Rough figures, taken from calculations and perturbed at random.

Note that the approximate r2SCAN meta-GGA ΔE_seg (deepest site) for F in Ru at 650 K is -2.46 eV.
The table lists the approximate r2SCAN meta-GGA ΔE_seg (deepest site) for Br in W at 900 K as -3.63 eV.
Modelling Cr in Ni at 650 K with approximate r2SCAN meta-GGA, one finds that the ΔE_seg (deepest site) is -0.1 eV.
The approximate r2SCAN meta-GGA prediction for the ΔE_seg (deepest site) of the Ni host with Y solute at T = 550 K is -1.72 eV.
For the Al host with K solute at T = 850 K, approximate r2SCAN meta-GGA gives the ΔE_seg (deepest site) as -2.90 eV.
Note that the approximate r2SCAN meta-GGA ΔE_seg (deepest site) for Be in Al at 700 K is -0.6 eV.
For the Pd host with Ge solute at T = 650 K, approximate r2SCAN meta-GGA gives the ΔE_seg (deepest site) as about -1.45 eV.
When the Au host with Pd solute at T = 750 K is treated with approximate r2SCAN meta-GGA, the ΔE_seg (deepest site) is about -0.12 eV.
For the Pt host with Co solute at T = 850 K, the ΔE_seg (deepest site) expected from approximate r2SCAN meta-GGA is -0.07 eV.
The approximate r2SCAN meta-GGA ΔE_seg (deepest site) for the Co host with Sn solute at T = 400 K is about -1.12 eV.
